{"compound": "Mg6AuZn5", "space_group": "P2/m", "method": "ML-r²SCAN", "fraction of daylight transmitted by a 10-nm-thick film [%]": 22.9}
{"compound": "Sr30Cd10C2S5N3", "space_group": "P4/mmm", "method": "ML-r²SCAN+rVV10", "fraction of daylight transmitted by a 10-nm-thick film [%]": 48.3}
{"compound": "CeNiGe3", "space_group": "I4mm", "method": "ML-r²SCAN", "fraction of daylight transmitted by a 10-nm-thick film [%]": 18.0}
{"compound": "RhPtGaCu", "space_group": "P4mm", "method": "ML-r²SCAN", "fraction of daylight transmitted by a 10-nm-thick film [%]": 24.3}
{"compound": "SrMgAu2", "space_group": "Pmn2_1", "method": "ML-r²SCAN", "fraction of daylight transmitted by a 10-nm-thick film [%]": 38.3}
{"compound": "PdRhAl4In2", "space_group": "R-3m", "method": "ML-r²SCAN", "fraction of daylight transmitted by a 10-nm-thick film [%]": 23.8}
{"compound": "La2Sb", "space_group": "I4/mmm", "method": "ML-r²SCAN", "fraction of daylight transmitted by a 10-nm-thick film [%]": 37.7}
{"compound": "Ni2CoAl", "space_group": "I4/mmm", "method": "ML-r²SCAN", "fraction of daylight transmitted by a 10-nm-thick film [%]": 21.8}